Surrogate-model predictions for real and hypothetical materials (not calculations):

Calculations on amorphous Y38Al36Sr26 oxide with ML-DFT (r2SCAN) (remark: a learned potential made the glass) yield a static relative permittivity of 13.3.

Calculations on the H_C + C_H antisite pair in C6H10 [P-1] (charge: 0) with ML-DFT (r2SCAN) yield a swap energy ΔE_swap for two nearby atoms of 0.92 eV.

With ML-r²SCAN+rVV10 with HSE06 band edges, we obtain for Ir (001)/baryte-type BaSO4 (001) an n-type barrier height of 4.63 eV.

Calculations on Zr3TiPt2 [P4/mmm] with ML-DFT (r2SCAN) yield a plasma energy of 3.90 eV.

With ML-r²SCAN+U, we obtain for Ba2NiTiO6 [Fm-3m] a m_e* of 0.77 m_0.

Calculations on As at infinite dilution in copper (Cu) with ML-DFT (r2SCAN) yield an E_sol relative to the pure solute element of 0.36 eV.

Calculations on CaMg2Sb2 (0001) (P-3m1) grown on Ti5Te4 (100) (I4/m), coincidence cell 3 with ML-r²SCAN+rVV10 (remark: this method failed a lab check) yield an interface separation energy of 0.44 J/m2.

Calculations on Sr8CaMg4Ni2Au2 [Cmce] with ML-DFT (r2SCAN) yield a bulk elastic modulus of 24.6 GPa.